Machine-learning estimates, not calculations

compound & symmetry & system & method & remark & result \\
\hline
polar orthorhombic HfO2 & - & Sn replacing a Hf atom paired with an O interstitial & ML-HSE06 & shallow levels aren't counted & transition level below conduction band (-2/-4) 1.42 eV \\
beta-Ga2O3 & C2/m & Si on Ga's site next to interstitial Be & ML-HSE06 & shallow levels aren't counted & +3/+1 transition level relative to the CBM (downward) 0.43 eV \\